Estimates for ideal, clean interfaces

We ran surrogate r2SCAN+rVV10 on SrZnO2 (001) grown on trigonal GeO2 (10-10) and found that its interfacial work of separation is 2.73 J/m².

When Fe3Al (100) grown on Li (111) is calculated with surrogate r2SCAN+rVV10, the interfacial work of separation is 1.93 J/m².